Output of a DFT surrogate for materials that may not exist:

Within ML-r²SCAN, Hf$_4$Pb$_4$N$_3$O in P-31m is found to have a plasma frequency of 4.98 eV.
Within ML-r²SCAN, Ca$_{21}$Mn$_3$Ga$_{15}$Si$_{14}$C$_2$ in P4mm is found to have a plasma frequency of 1.90 eV.
ordered CaIrAl$_{0.5}$Ga$_{1.5}$ in Cm was studied in ML-r²SCAN, where its plasma frequency equals 4.48 eV.
Within ML-r²SCAN, CoRu$_2$Al$_3$ in P4/mmm is found to have a plasma frequency of 5.35 eV.
Sr$_6$Mg$_5$ in Immm was studied in ML-r²SCAN, where its plasma frequency equals 2.91 eV.
Within ML-r2SCAN+rVV10, Ba$_2$Si$_3$InSb$_4$ in P-4m2 is found to have a plasma frequency of 4.95 eV.
CdAl$_6$B$_{10}$ in P-6m2 was studied in ML-r²SCAN, where its plasma frequency equals 6.25 eV.
Sc$_3$Pd$_2$Zn in P4/mmm was studied in ML-r²SCAN, where its plasma frequency equals 5.04 eV.